Estimates only: a machine-learned model predicted what each named method would give, and no value below is a calculation or measurement. Some random noise has been added.

For vanadium at an interstitial site attached to a complex of one vacancy and three Mg on adjoining lattice sites in silicon, the sequential binding energy (energy with which the preformed neutral cluster holds one further neutral interstitial) expected from ML-predicted HSE06 is 1.9 eV.
The ML-predicted HSE06 number for the neutral binding energy (referenced to the two isolated neutral defects, positive if pairing is favoured) of a pair of adjacent defects in Ge comprising Pd at a site normally held by Ge and Cu at an interstitial site is about 1.6 eV.
Entry for the first-neighbour pair formed by interstitial Li and vanadium substituting for Ge in SiGe: ML-predicted HSE06 neutral complex binding energy = 0.7 eV.
Within ML-predicted HSE06, the pairing energy (isolated neutral defects minus neutral pair, positive if bound) for a defect pair in SiGe, ordered as zinc blende (the real alloy is random) with the F_i defect next to the Fe interstitial comes to 0.5 eV.
Turning to Ge (Fd-3m) containing an extra Fe atom between lattice sites and Au on the Ge sublattice as nearest neighbours, the ML-predicted HSE06 binding energy (drop in energy from two distant neutral defects to one neutral pair) amounts to 1.3 eV.
According to ML-predicted HSE06, the interstitial detachment energy (cost of moving the added interstitial far from the cluster, all species neutral) for the Al interstitial attached to a vacancy decorated with four P on adjacent substitutional sites in Ge (Fd-3m) equals about 3.9 eV.
System: the Ru interstitial adjacent to interstitial C in germanium (remark: all defects neutral); functional: ML-predicted HSE06; binding energy: 1.6 eV.
At the ML-predicted HSE06 level, the interstitial trapping energy (energy before capture minus energy after, neutral charge states throughout) for the defect in germanium made by adding an extra Zr atom between lattice sites to the As2V complex is 2.4 eV.
